Neither calculated nor measured, every value below is a machine-learned model's estimate of what the named method would find. Some random noise has been added.

The ML-predicted hybrid DFT (HSE06) result for the complex binding energy (energy cost of separating the pair) for neutral defects of a rhenium–carbon defect pair (Re_Si–Cᵢ) in β-Si₃N₄ (P6₃/m) is 3.6 eV.
Here the relaxed adhesion energy (work per area to split the interface, minimized over which surface keeps the impurity) for Sn (100)/Co-terminated CoSi (111) (FeSi structure) with 7.5 atoms of nitrogen per square nanometre between film and substrate (remark: this method has passed no lab check, and failed one on pairs that react) is given by ML-predicted r2SCAN+rVV10 as 1.12 J m-2.
The total binding energy (fully separated minus clustered, neutral charge states throughout) that ML-predicted hybrid DFT (HSE06) assigns to a complex of one vacancy and one Mg and two P on adjoining lattice sites in Ge is 4.99 eV.
As for a vacancy decorated with three Zn and one Se on adjacent substitutional sites in diamond-cubic Ge (remark: all defects neutral), the cumulative binding energy with ML-predicted hybrid DFT (HSE06) comes out at 5.3 eV.
We report the ML-predicted hybrid DFT (HSE06) neutral complex binding energy for hydrogen at a site normally held by Mo in the first coordination shell of a single sulfur atom replacing Mo in 1L MoTe<sub>2</sub> as 1.5 eV.
ML-predicted hybrid DFT (HSE06) total cluster binding energy for a dopant-vacancy complex of composition SnTe2V in diamond cubic Si (remark: all defects neutral): 6.38 eV.
Estimated film-substrate work of separation (including relaxation, with the impurity remaining on the surface where it is more stable) for the interface between Au (111) and V-terminated SrVO<sub>3</sub> (001) (cubic perovskite structure) containing 4.6 oxygen atoms per square nanometre (remark: not checked against measurements) (ML-predicted DFT (r2SCAN)): about 0.2 J m-2.
